Estimates, from a fitted model

compound | ML-estimated band gap [electronvolts]
Tb₀.₀₁CdS₀.₉₉: 2.47
zirconium pyroarsenate: 5.14
AlSn₄O₈: 3.04
Na₂ZnSe₀.₈S₁.₂: 3.09
LiSb: 0.57
Ag₂MoI₂Cl₂O₁₄: 3.18
Mg3Nd2As4O16: 4.99
Ce₂RbCuSe₄: 1.55
EuHBr₀.₉₄Cl₀.₀₆: 2.39
CdGa₂SiS₆: 3.42
Ti₀.₀₅Te₀.₉₅O₂: 3.32
Rb₀.₉₆K₀.₀₄TaO₃: 3.48
Cs₄CdIn₂Br₁₂ [R3̄m, No. 166]: 3.34
Cs₂CuCl₁.₂Br₂.₈: 1.83
GaSe₀.₁₂Te₀.₈₈: 1.56
Ba2VO3N: 2.38
Zr₀.₄Ge₀.₆O₂: 5.31
Ba3In2Se6: 2.22
Y2ZnS4: 2.78
Cs₂Si₃Te₁₄In₆: 1.38
Li2Si0.1Ru0.9O3: 0.40
LiH₅Ir₂Se: 2.34
Cs₂PdB₂: 1.83
Ba₂SmScH₂S₆: 2.53
CaTi₀.₉₅Ge₀.₀₅O₃: 3.31
zinc metaborate: 6.36
Co₂GeSe₄: 0.80
Pb₀.₆Ba₀.₄S: 1.82
Cu₃Mo₀.₅W₀.₅O₆: 2.08
Ta7Bi0.99Eu0.01O19: 3.88
RbP2I3O13: 4.02
AgScSiS₄: 2.47